Estimates for ideal, clean interfaces

Pnma PdGe(011) on Pm-3m Ti3AlC(100) / ML-predicted r2SCAN+rVV10 / work of separation (WoS): 2.62 J/m²
MoP (0001) [P-6m2] grown on FeNi3 (111) [Pm-3m] / ML-predicted r2SCAN+rVV10 / work of separation (WoS): 4.86 J/m²